Estimated by a model fitted to DFT

ML-predicted r2SCAN predicts that N migration by the interstitial mechanism in MgO (Fm-3m) (rock-salt, charge +3) has a migration barrier of 1.37 eV.
ML-r2SCAN gives interstitial copper (Cu_i) diffusion in gallium(III) antimonide (charge state 0) a migration barrier of 0.25 eV.
surrogate r2SCAN predicts that interstitial copper (Cu_i) diffusion in bixbyite yttrium sesquioxide (Ia-3, no. 206) (charge state +2) has a migration barrier of 0.89 eV.
ML-predicted r2SCAN gives vacancy-mediated tellurium diffusion on the oxygen sublattice in corundum aluminum(III) oxide (R-3c, no. 167) (charge state -2) a migration barrier of 5.42 eV.